In place of calculations or measurements, all entries below give a machine-learned model's estimate of what the named method would yield. Some random noise has been added.

At the estimated r2SCAN+rVV10 level, the relaxed interfacial work of separation for an interface holding 7.1 S atoms per square nanometre between Au(001) and scheelite-type LiYF4(112) (remark: this method failed a lab check: a work of adhesion's change between two substrates) is 0.3 J/m2.
The entry for TiN(001)/Mo2C(111) (ζ-Fe2N structure) with 1.1e15 atoms/cm² of C between film and substrate (remark: not checked against measurements) records the estimated r2SCAN work of separation after relaxation as 0.8 J/m2.
The relaxed interfacial work of separation obtained with estimated r2SCAN+rVV10 for Ru(0001) on MoO2(-101) (tugarinovite structure) with Cl at a dose of 3.7e14 cm^-2 trapped beneath the film (remark: this method has passed no lab check, and failed one on pairs that react) is about 0.9 J/m².
In the estimated r2SCAN description of a film of Ag(111) on LaAlO3(10-14) (rhombohedral perovskite structure) with Ti impurities at 1.4e15 cm⁻² at the interface (remark: not checked against measurements), the interfacial work of separation is 2.2 J/m2.
In estimated r2SCAN, the interfacial work of separation (both surfaces relaxed, impurity retained by the one that binds it more strongly) associated with the Rh(001)/La2O3(0001) (A-type sesquioxide structure) stack with O at an areal density of 3.7 nm^-2 between the layers (remark: not checked against measurements) is about 1.3 J/m2.
Note that the estimated r2SCAN+rVV10 relaxed separation energy per unit area for the Sb(0001)/fluorite-type SrF2(111) junction incorporating Si at a coverage of 0.88 ML (remark: this method failed a lab check: a work of adhesion's change between two substrates) is 0.18 J/m².
Next is anti-CdI2-type Ta2C(01-11) coated with Ba(110), with C at 11.5 atoms per nm² at the boundary (remark: this method has passed no lab check, and failed one on pairs that react), where estimated r2SCAN+rVV10 puts the film-substrate work of separation (including relaxation, with the impurity remaining on the surface where it is more stable) at 1.84 J/m².
[estimated r2SCAN+rVV10] The impurity-modified work of separation for Sb(0001)/Re-ended rhenium diboride-type ReB2(0001) with F at a dose of 4.3e14 cm^-2 between film and substrate (remark: this method has passed no lab check, and failed one on pairs that react) is about 1.2 J/m2.
Going by estimated r2SCAN+rVV10, the relaxed adhesion energy (work per area to split the interface, minimized over which surface keeps the impurity) for Pd(001) in contact with bixbyite-type In2O3(110) across an interface containing 2.8 F atoms per square nanometre (remark: this method failed a lab check: a work of adhesion's change between two substrates) should be 1.5 J/m².
When an overlayer of Sn(100) on polar orthorhombic hafnia-type ZrO2(110) with N at an areal density of 3.6 nm^-2 at the buried interface (remark: not checked against measurements) is treated with estimated r2SCAN, the relaxed film-substrate work of separation is 1.08 J/m².
System: Cu(001) on ScB2(10-11) (aluminium diboride structure) with H at 3/4 monolayer coverage between them (remark: this method has passed no lab check, and failed one on pairs that react); functional: estimated r2SCAN+rVV10; separation energy per unit area (after relaxation, impurity kept on the side that minimizes the energy): 1.55 J/m2.
Density functional theory with estimated r2SCAN+rVV10 puts the relaxed interfacial work of separation for a film of Cu3Au(111) on TiO2(110) (rutile structure) with a sheet density of 9.4e14 S atoms per cm² at the interface (remark: this method failed a lab check: a work of adhesion's change between two substrates) at 0.5 J/m².
